Machine-learning estimates, not calculations

formula	functional	remark	work of separation [J m-2]
I-42d CuAlS2(101) on R3m MoS2(0001)	surrogate r2SCAN+rVV10	-	0.27
cubic ZrIr₃(110) with a monoclinic Sr₂Ru₃O₁₀(101̄) overlayer	surrogate r2SCAN+rVV10	-	4.04
monoclinic Pb₂O₃(101̄) with a rhombohedral ZrCl₂(0001) overlayer	surrogate r2SCAN+rVV10	-	0.31
chalcopyrite AgAlTe₂(103) with a hexagonal InGaO₃(0001) overlayer	surrogate r2SCAN+rVV10	-	1.31
P63/mmc CuScO2(11-20) on Pnnm FeP2(101)	surrogate r2SCAN+rVV10	-	1.29
Cmcm ScGe(001) on R-3m GeSb2Te4(0001)	surrogate r2SCAN+rVV10	this method failed a lab check: work of separation	0.8
fcc Pd(111) with a cubic V₃Sb(110) overlayer	surrogate r2SCAN+rVV10	-	5.24
orthorhombic InOF(011) with a tetragonal PtS(101) overlayer	surrogate r2SCAN+rVV10	-	0.98
CsCl-type YbIn(110) with a hexagonal TaSi₂(101̄0) overlayer	surrogate r2SCAN+rVV10	-	2.49
C2/m NbTe2(20-1) on P63/mmc Nb2GaC(0001)	surrogate r2SCAN+rVV10	-	2.17
Pm-3n Mo3Ge(100) on P63mc CdS(11-20)	surrogate r2SCAN+rVV10	this method failed a lab check: work of separation	2.02
YB₆(111) with a RuAl(110) overlayer	surrogate r2SCAN+rVV10	this method has passed no lab check, and failed one on pairs that react	2.89
Fm-3m NiSi2(111) on P-3m1 TiTe2(0001)	surrogate r2SCAN+rVV10	-	0.76
cubic HfW₂(100) with a hexagonal Zr(101̄0) overlayer	surrogate r2SCAN+rVV10	-	4.98
orthorhombic Nb₃B₄(001) with a tetragonal Y₂BiO₂(103) overlayer	surrogate r2SCAN+rVV10	-	2.44
cubic PbS(111) with a rhombohedral BiI₃(011̄2) overlayer	surrogate r2SCAN+rVV10	-	0.31
tetragonal Ti₅Si₄(101) with a hexagonal TiB₂(101̄2) overlayer	surrogate r2SCAN+rVV10	-	4.02
orthorhombic OsP₂(010) with a fcc Al(111) overlayer	surrogate r2SCAN+rVV10	this method failed a lab check: work of separation	2.4
hexagonal Zr₅Ge₃(101̄0) with a cubic ZrIr₃(110) overlayer	surrogate r2SCAN+rVV10	-	5.38
chalcopyrite ZnSnSb₂(110) with a cubic ScB₁₂(110) overlayer	surrogate r2SCAN+rVV10	this method failed a lab check: work of separation	1.92
diamond-structured C(111) with a Sr(111) overlayer	surrogate r2SCAN+rVV10	this method failed its lab check	1.36
MAX-phase Ti₂GaN(0001) with a trigonal SiTe₂(0001) overlayer	surrogate r2SCAN+rVV10	-	3.53
Pm-3n Mo3Ga(111) on P63/mmc Tm(0001)	surrogate r2SCAN+rVV10	-	3.81
rhombohedral LaCuO₃(011̄2) with a D03 LaMg₃(100) overlayer	surrogate r2SCAN+rVV10	-	8.06